Machine-learning estimates, not calculations

Q: What does ML-HSE06 give for the complex formed by the Cu interstitial and substitutional vanadium in diamond cubic Si (No. 227) (remark: shallow levels aren't counted)?
A: The trap level Et − Ev (2+/+) is 0.15 eV.

Q: What does ML-HSE06 give for In on Zr's site next to N on O's site in monoclinic ZrO2 (P21/c) (remark: shallow levels aren't counted)?
A: The trap level Et − Ev (2+/+) is 1.82 eV.